Machine-learning estimates, not calculations

- erbium arsenide (100) on top of ZrPtGe (001): ML-estimated r2SCAN+rVV10 work of separation 2.03 J/m²
- copper (111) on top of indium phosphide (111)A: ML-estimated r2SCAN+rVV10 (remark: this method failed a lab check: work of separation) work of separation 1.5 J/m²
- Fm-3m Rb2S(110) on Pnma La2TiO5(001): ML-estimated r2SCAN+rVV10 work of separation 0.98 J/m²
- titanium aluminide (110) on top of ditungsten boride (211): ML-estimated r2SCAN+rVV10 work of separation 4.39 J/m²
- titanium nitride (100) on top of dimolybdenum boride (101): ML-estimated r2SCAN+rVV10 work of separation 2.58 J/m²
- potassium trisulfide (110) on top of calcium hydride (011): ML-estimated r2SCAN+rVV10 work of separation 0.52 J/m²
- titanium disilicide (111) (C54 structure)–tungsten (110) interface: ML-estimated r2SCAN+rVV10 (remark: this method has passed no lab check, and failed one on pairs that react) work of separation 4.09 J/m²
- I4/mmm La2BiO2(103) on P4/mmm NbRu(111): ML-estimated r2SCAN+rVV10 work of separation 2.38 J/m²
- CaTi2O4 (001) on top of sodium (110): ML-estimated r2SCAN+rVV10 work of separation 0.57 J/m²
- ditantalum boride (101) on top of lanthanum monotelluride (100): ML-estimated r2SCAN+rVV10 work of separation 2.07 J/m²
- Fm-3m GdSb(100) on I4/mmm BaO2(110): ML-estimated r2SCAN+rVV10 (remark: this method failed a lab check: work of separation) work of separation 1.48 J/m²
- BaNb4O6 (100) on top of tetragonal yttrium disilicide (001): ML-estimated r2SCAN+rVV10 work of separation 2.19 J/m²
- trimolybdenum silicide (110) on top of rubidium hexachlorotellurate (110): ML-estimated r2SCAN+rVV10 (remark: this method failed a lab check: work of separation) work of separation 2.35 J/m²
- SrNb4O6 (001) on top of Ag2BaS2 (10-11): ML-estimated r2SCAN+rVV10 (remark: this method failed a lab check: work of separation) work of separation 1.16 J/m²
- A15 tungsten (110) on top of YPd3 (110): ML-estimated r2SCAN+rVV10 work of separation 4.47 J/m²
- I4/m Ba2CaWO6(110) on Fm-3m MgO(100): ML-estimated r2SCAN+rVV10 work of separation 1.75 J/m²
- niobium tetratelluride (100) on top of silver metasilicate (001): ML-estimated r2SCAN+rVV10 (remark: this method failed a lab check: work of separation) work of separation 0.99 J/m²
- Fm-3m LaS(100) on Pnma Co2Si(001): ML-estimated r2SCAN+rVV10 work of separation 2.33 J/m²
- P63/mmc Ta2GaC(0001) on I4/mmm TiAl3(001): ML-estimated r2SCAN+rVV10 work of separation 4.74 J/m²
- silver oxide (110) on top of cobalt(II) fluoride (110): ML-estimated r2SCAN+rVV10 work of separation 0.96 J/m²
- xenon difluoride (101) on top of NdSF (001): ML-estimated r2SCAN+rVV10 work of separation 0.68 J/m²
- Hf3Ge (100) on top of HoHg (110): ML-estimated r2SCAN+rVV10 work of separation 2.83 J/m²
- lanthanum bismuthide (100) on top of A15 tungsten (100): ML-estimated r2SCAN+rVV10 work of separation 2.36 J/m²
- R-3m HgIn(01-12) on C2/m NbTe2(20-1): ML-estimated r2SCAN+rVV10 work of separation 0.66 J/m²
- Rh(111) on Si-ended W5Si3(110) (W5Si3 structure): ML-estimated r2SCAN+rVV10 (remark: this method has passed no lab check, and failed one on pairs that react) work of separation 4.7 J/m²
- palladium diarsenide (111) on top of Mn2Au (110): ML-estimated r2SCAN+rVV10 work of separation 2.35 J/m²
- scandium diboride (11-20) on top of titanium trialuminide (112): ML-estimated r2SCAN+rVV10 work of separation 3.42 J/m²
- Fm-3m NbC(100) on P-4m2 InGaSb2(100) [zincblende (110)]: ML-estimated r2SCAN+rVV10 (remark: this method failed a lab check: work of separation) work of separation 0.69 J/m²
- LuMg (100) on top of cobalt disilicide (111): ML-estimated r2SCAN+rVV10 work of separation 3.7 J/m²
- AgMg(110) on TiB(101) (FeB structure): ML-estimated r2SCAN+rVV10 (remark: this method has passed no lab check, and failed one on pairs that react) work of separation 2.68 J/m²
- Pm-3m TiRu(100) on Pm-3m SrTl(100): ML-estimated r2SCAN+rVV10 work of separation 2.52 J/m²
- Pnma IrSi(101) on P-3m1 Nd2O3(0001): ML-estimated r2SCAN+rVV10 (remark: this method failed a lab check: work of separation) work of separation 1.45 J/m²